In place of calculations or measurements, all entries below give a machine-learned model's estimate of what the named method would yield. Some random noise has been added.

As for the Pd_{Ti}–Ni_{Ti} complex in anatase (titanium(IV) oxide), the binding energy of the complex (positive if bound) for neutral pair from neutral constituents with surrogate HSE06 comes out at 0.9 eV.
Evaluating the binding energy of the complex for neutral defects (isolated defects minus complex) for a vacancy of Ce next to Cl on O's site in ceria (CeO2) (Fm-3m) with surrogate HSE06 gives about 3.55 eV.
Within the surrogate HSE06 approximation, the complex binding energy for neutral defects (positive = bound) for Na at the Ti position adjacent to Cr at the Ti position in rutile titanium dioxide takes the value about 1.77 eV.
System: the Coᵢ–Pt_Si complex in zirconium silicate (I4₁/amd, tetragonal); functional: surrogate HSE06; binding energy (positive if they attract) (between neutral defects): 5.6 eV.
System: interstitial H next to interstitial Sc in ceria (CeO2) (Fm-3m); functional: surrogate HSE06; E$_{b}$ (neutral defects, positive = bound): about 0.95 eV.
Surrogate HSE06 | a complex of the C interstitial and As incorporated on the F sublattice in fluorite CaF$_{2}$ | complex binding energy (energy released on pairing) for neutral defects | about 4.2 eV
Note that the surrogate HSE06 binding energy (positive if they attract) (between neutral defects) for the scandium–nickel complex (Sc$_\text{i}$–Ni$_\text{i}$) in cubic diamond (C) is about 4.25 eV.
At the surrogate HSE06 level, the binding energy (positive if they attract) (between neutral defects) for the Sr_Ti–Te_O center in anatase (O2Ti) is 1.8 eV.
As for a Ru interstitial complexed with Ru on the Si site in 4H-SiC, the binding energy (positive if they attract) (between neutral defects) with surrogate HSE06 comes out at about 2.58 eV.
If surrogate HSE06 is used for As on Sb's site next to Zr on Ga's site in zinc-blende GaSb (F-43m), the resulting binding energy (positive if they attract) (between neutral defects) is 0.48 eV.
The binding energy (positive if they attract) (between neutral defects) obtained with surrogate HSE06 for the vacancy–Sc complex (V_Zn–Scᵢ) in B4 ZnO is 7.6 eV.
This section concerns a nitrogen–palladium defect pair (N<sub>Te</sub>–Pd<sub>i</sub>) in ZnTe (#216), whose pairing energy for neutral defects (isolated defects minus complex) in surrogate HSE06 is 1.77 eV.
The binding energy (positive if they attract) (between neutral defects) that surrogate HSE06 assigns to a vacancy–Sc defect pair (V_Si–Sc_i) in β-silicon nitride is about 9.6 eV.
Question: For a pair made of an interstitial chlorine atom and an interstitial vanadium atom in rutile SnO2, what is the association energy (neutral pair from neutral constituents, > 0 is attractive) in surrogate HSE06? Answer: about 3.6 eV.
The surrogate HSE06 prediction for the binding energy (positive if they attract) (between neutral defects) of the (Ge_In–P_O) defect complex in monoclinic InGaZnO4 (P2/m, long-range-ordered alloy) is about 1.6 eV.
For the binding energy (isolated defects minus complex) for neutral defects of a vacancy of In next to Mo on In's site in zinc-blende InP (F-43m), surrogate HSE06 yields about 0.69 eV.
Checked the surrogate HSE06 Eb (neutral pair from neutral constituents, positive if bound) for the selenium–molybdenum complex (Se(S)–Moᵢ) in zincblende zinc(II) sulfide (#216) and got 0.9 eV.
Applied to P on B's site next to interstitial Ni in cubic BAs (F-43m), surrogate HSE06 gives the binding energy (positive if they attract) (between neutral defects) as 0.93 eV.
